compound	space group	functional	lightness in the CIE L*a*b* color space
Y4Rh2CuAg	R-3m, No. 166	ML-r²SCAN	70.5
Y3Ca	P4/mmm, No. 123	ML-r²SCAN	78.0